According to ML-r2SCAN+rVV10 with HSE06 band edges, a film of CuAu(101) on BeO(11−20) has a Φ<sub>Bn</sub> of 5.47 eV.
According to ML-r2SCAN+rVV10 with HSE06 band edges, a film of Ni(001) on β-gallia-structured Ga<sub>2</sub>O<sub>3</sub>(100) has a Φ<sub>Bn</sub> of 0.48 eV.
According to ML-r2SCAN+rVV10 with HSE06 band edges, a film of Pt<sub>3</sub>Sn(111) on LaScO<sub>3</sub>(100) has a Φ<sub>Bn</sub> of 3.02 eV.
According to ML-r2SCAN+rVV10 with HSE06 band edges, a film of Cd(0001) on ThO<sub>2</sub>(110) has a Φ<sub>Bn</sub> of 2.90 eV.